Task: estimate the ML-r2SCAN result for GaRhCa (201) (P2₁3, #198).
Answer: work function φ 3.53 eV

Q: What does ML-r2SCAN+rVV10 give for Zn₄RhMn (011) (Immm, #71)?
A: The work function φ is 4.29 eV.

Task: estimate the ML-r2SCAN result for AgPd₂Ni (110) (Fm3̄m, #225).
Answer: work function φ 4.69 eV

Q: What does ML-r2SCAN give for the (10-14) surface of Mg2Zn3Al (R-3m)?
A: The work function φ is 4.02 eV.